Estimates, from a fitted model

# ML-estimated elastic constant C44 [GPa]; ML-estimated bulk modulus [GPa]; ML-estimated θ_D [kelvins]
F2: 1.66 4.01 160
Cd2 Hg1 Te3: 13.6 40.1 150
Ni0.71Au0.29: 84 179 300
BiC2Br5: 5.4 11.5 120
Mo1 O6 Sr3: 55 112 400
CsZnCl3: 5.5 13.7 150
Mo0.93Re0.07 (Im-3m): 117 276 450
Ge2 Na2 O7 Pb2: 26.3 48.3 270
Os0.9975B0.0025: 271 412 480
LaBi0.4Sb1.6Pt0.947 (P4/nmm): 32.8 89 210
Ho2Zr2O7: 92 169 520
CaZn(CS3)2: 16.7 33.4 280
Zn8.504Al2.126Co2.34 (I-43m): 51 116 380
Ir0.9Re0.1: 266 353 410
Eu1 Mo1 O4: 41.4 89 350
Fe2 O12 Si3 Sr3: 67 136 600
Ba2 F11 I1 Mg4: 29.4 61 350
Br1 Li1 O3: 18.0 30.4 320
Fe0.69Mn0.31: 131 136 440
Al2 Fe1: 84 134 600